Surrogate-model predictions

Crystal, Symmetry, System, Functional, Remark, ε(-2/-3) − Ev [eV]
hafnium dioxide, "Pca21, #29", Ti_Hf–Ta_Hf complex, surrogate hybrid DFT (HSE06), shallow levels aren't counted, 5.43